Estimated by a model fitted to DFT

bixbyite In2O3 (Ia-3), Ge on In's site next to interstitial K by surrogate HSE06 -> association energy (energy released on pairing) for neutral defects -0.14 eV
rutile SnO2, vacancy-mediated C diffusion on the O sublattice, q = +2 by ML-r2SCAN -> migration barrier 2.1 eV
monoclinic HfO2 (P21/c), La on Hf's site next to interstitial F by ML-HSE06 (remark: shallow levels aren't counted) -> (0/2-) CTL above the VBM 1.69 eV
wurtzite GaN, Se hopping between interstitial positions, q = 0 by estimated r2SCAN -> migration barrier 1.25 eV
tetragonal ZrO2, Ag hopping between interstitial positions, q = +2 by surrogate HSE06 -> migration barrier 1.86 eV
α-Al2O3 (R-3c), Mg on Al's site next to interstitial F by ML-HSE06 -> association energy (energy released on pairing) for Mg_Al′ + F_i^{•} → (Mg_Al–F_i)^{×} 1.04 eV
3C-SiC, vacancy-mediated Bi diffusion on the Si sublattice, q = +1 by surrogate r2SCAN -> migration barrier 6.39 eV
diamond-cubic Ge (Fd-3m), Te on Ge's site next to interstitial C by ML-HSE06 -> association energy (energy released on pairing) for Te_Ge^{••} + C_i′ → (Te_Ge–C_i)^{•} 0.93 eV